Estimates for ideal, clean interfaces

| formula | method | remark | W_sep [J/m^2] |
|---|---|---|---|
| P6/mmm HfB2(10-11) on I4/mcm Hf2Si(001) | surrogate r²SCAN+rVV10 | - | 4.69 |
| NbAu2(10-11) (P6/mmm) on top of Rb2O(111) (Fm-3m) | surrogate r²SCAN+rVV10 | this method failed a lab check: work of separation | 0.69 |
| Ag(001) in contact with pseudobrookite-structured Ta3N5(110) | surrogate r²SCAN+rVV10 | this method failed its lab check | 1.1 |
| P42/mnm V8N(100) on Fddd TiSi2(010) | surrogate r²SCAN+rVV10 | - | 4.38 |